Surrogate-model predictions for possibly hypothetical materials:

crystal & space group & system & theory & remark & result \\
\hline
monoclinic Ga2SiBr9 & Pc, No. 7 & - & ML-r2SCAN+rVV10 & without LO-TO splitting & highest zone-center phonon frequency 436 cm-1 \\
junction between AlGaN (Al content 25%) and CdZnO (Cd content 25%) on GaN(10−10) & - & - & ML-HSE06 + SOC & this method failed a lab check & electron barrier from the first layer into the second -1.10 eV \\
a-Si0.89Mg0.11O1.11N0.52 & - & - & ML-r2SCAN & a learned potential made the glass & formation energy -2.22 eV/atom \\
orthorhombic intermetallic TiCu4Al2 & Pnma, No. 62 & - & ML-r2SCAN & - & bulk modulus 142 GPa \\
Zr57B26Ta10W7 metallic glass & - & - & ML-r2SCAN & a learned potential made the glass & formation energy -0.11 eV/atom \\
4H-SiC (0001) contacted by Ni2Ga3 & - & - & ML-r2SCAN with HSE06 band edges & this method failed a lab check & electron barrier 1.30 eV \\
Li2ScGa & Fm-3m & neutral Ga vacancy, Ga-rich & ML-r2SCAN & - & formation energy 2.91 eV \\
tetragonal intermetallic InGa2Al & P4/mmm, No. 123 & - & ML-r2SCAN & - & shear modulus 9.3 GPa \\
Sc6Sn2B & Fm-3m & - & ML-r2SCAN & - & phonon-limited resistivity at 300 K 88 μΩ cm \\
Mn & I-43m & dilute Sn solute & ML-r2SCAN & - & heat of solution from its element -0.26 eV \\
amorphous P40Te60 & - & - & ML-r2SCAN with HSE06's shift & a learned potential made the glass; this method failed a lab check & estimated Tauc gap 0.58 eV \\
MgO (100) (Fm-3m) on a LaSF (101) (P4/nmm) substrate, coincidence cell 3 & - & - & ML-r2SCAN+rVV10 & this method failed a lab check & work of separation 0.51 J/m² \\